Neither calculated nor measured, every value below is a machine-learned model's estimate of what the named method would find. Some random noise has been added.

With ML-HSE06, the pair stabilization energy (energy saved by combining two neutral defects into a neutral complex) for the nearest-neighbour pair of Sb at a site normally held by O and a single Si atom replacing Ce in fluorite CeO2 is 5.9 eV.
The entry for Au on the Ga sublattice next to Bi at a site normally held by O in β-Ga2O3 records the ML-HSE06 pair stabilization energy (energy saved by combining two neutral defects into a neutral complex) as about 2.63 eV.
Our ML-HSE06 estimate of the binding energy for one Nb atom in an interstitial position next to one C atom in place of a host Y atom in bixbyite Y2O3 (remark: all defects neutral) is 6.88 eV.
We consider a vacancy on the Ga sublattice and P occupying one Sb site in adjacent positions in the zinc-blende GaSb lattice, for which the ML-HSE06 binding energy (separated minus paired, all defects neutral) is 0.0 eV.
As for the F vacancy in CaF2 (Fm-3m) after capturing a single vanadium interstitial, the pair binding energy (energy of the isolated neutral defects minus that of the neutral pair) with ML-HSE06 comes out at 0.9 eV.
The neutral binding energy (referenced to the two isolated neutral defects, positive if pairing is favoured) obtained with ML-HSE06 for the nearest-neighbour configuration of interstitial B and H on the Se sublattice in zinc-blende ZnSe is 3.2 eV.
